Neural-network predictions for known or invented materials (not first-principles results)

ML-HSE06+SOC run on ZnTe/GaAsSb (87.5% Sb) heterostructure, strained to InAs (110) finished: estimated band gap Eg of GaAs₀.₁₂₅Sb₀.₈₇₅ = 0.449 eV
ML-HSE06+SOC run on Hg₀.₂₅Zn₀.₇₅S₀.₁₈₇₅Se₀.₈₁₂₅/InGaAs (12.5% In) heterostructure, strained to GaAs (001) finished: estimated band gap Eg of In₀.₁₂₅Ga₀.₈₇₅As = 1.10 eV
ML-HSE06+SOC run on In0.1875Al0.8125As0.0625P0.9375/In0.5625Al0.375Ga0.0625P on GaAs(001) finished: estimated band gap Eg of In₀.₅₆₂₅Al₀.₃₇₅Ga₀.₀₆₂₅P = 2.20 eV
ML-HSE06+SOC run on InGaP (31.25% In)/Al₀.₅₆₂₅Ga₀.₄₃₇₅As₀.₁₈₇₅P₀.₈₁₂₅ heterostructure, strained to GaP (001) finished: estimated band gap Eg of Al₀.₅₆₂₅Ga₀.₄₃₇₅As₀.₁₈₇₅P₀.₈₁₂₅ = 2.03 eV